TaMnS₃ in bilayer form
functional: ML-r2SCAN+rVV10
remark: this method failed a lab check
work of separation: 0.338 J/m²

Y6Cu17AgAu3 (P21/m)
functional: ML-GGA-PBEsol
shear modulus: 37.2 GPa

amorphous Ti75B17Pb8 oxide
functional: ML-r2SCAN with HSE06's shift
remark: a learned potential made the glass; this method failed a lab check
predicted Tauc gap: 3.91 eV

ordered Ti₅Ge₀.₅Si₂.₅ (I422)
functional: ML-r²SCAN
bulk modulus: 150 GPa

cubic LiAlGe(100)/orthorhombic Sb₂Se₃(101) junction
functional: ML-r2SCAN+rVV10
remark: this method failed a lab check
work of separation: 1.08 J/m²

P63/mmc Ti2GaN(0001) on Fm-3m LaSe(100)
functional: ML-r2SCAN+rVV10
remark: this method failed a lab check
work of separation: 2.07 J/m²

melt-quenched amorphous Al₃As₄₅Ta₅₂
functional: ML-r2SCAN with HSE06's shift
remark: a learned potential made the glass; this method failed a lab check
predicted Tauc gap: 2.48 eV

interface of InAlSb (18.75% In) with In₀.₁₂₅Ga₀.₈₇₅As₀.₂₅Sb₀.₇₅ on a (001) GaSb substrate
functional: ML-HSE06 with spin–orbit coupling
remark: this method failed a lab check
electron barrier from the first layer into the second: -0.77 eV

interface of BiScO₃ with BaTi₀.₇₅Ge₀.₂₅O₃ on a (001) LaScO₃ substrate
functional: an ML model of a dielectric-dependent hybrid with spin–orbit coupling
remark: this method failed a lab check
electron barrier from the first layer into the second: -0.83 eV

Au3Ta on amorphous HfSiO4 with 4.5 O/nm² between them
functional: ML-r²SCAN
remark: a learned potential made the glass; this method failed a lab check
effective work function: 5.44 eV

W3C2 (P63/mcm), (10-12) surface
functional: ML-GGA-PBEsol
work function: 4.65 eV

monolayer MoSe2 on Pd(111)
functional: ML-r2SCAN+rVV10
unrelaxed work of separation: 1.32 J/m²